Machine-learning estimates for real and hypothetical materials (not calculations).

When non-crystalline Al-B-Si-O-N (cation ratio Al:B:Si = 75:20:5, N/(N+O) = 0.13) is calculated with ML-r2SCAN+rVV10 (remark: a learned potential made the glass), the Young's modulus of elasticity is 145 GPa.

When the point defect H_i in Hg2ZnS3 (space group Cmc21, No. 36) is calculated with an ML model of the study of a defect (r2SCAN, against HSE06's band edges) (remark: further charges may be stable), the energy of formation of the defect with the Fermi energy at the gap centre, in the growth limit that favours it is 0.71 eV.

We ran ML-r²SCAN on amorphous In50Zr45S5 oxynitride with 40% N (remark: a learned potential made the glass) and found that its static relative permittivity ε_r is 23.5.

When a Ti2Cu3 contact on Si(001), with P segregation is calculated with ML-r2SCAN with HSE06 band edges (remark: this method failed a lab check), the E_c − E_F at the interface is 0.35 eV.

We ran ML-HSE06 with spin–orbit coupling on the junction between Ge0.25Si0.75 and Ge0.71875Si0.28125, coherently strained to (001)-oriented Si0.25Ge0.75 (remark: this method failed a lab check) and found that its band offset VBM(first layer) − VBM(second layer) is -0.25 eV.

We ran ML-r2SCAN+U on the neutral point defect V_O in CaMg6Bi6Ti2O20 (space group R-3, No. 148) (O-rich) and found that its E_f is 4.18 eV.

We ran ML-r2SCAN+U on Mg3(VO4)2 (space group P-1, No. 2) (at 300 K) and found that its monoisotopic lattice thermal conductivity is 5.8 W/(m K).

We ran ML-HSE on amorphous Al70Ge30 oxynitride with 33% N (remark: a learned potential made the glass) and found that its estimated E_gap (incl. tail states) is 3.79 eV.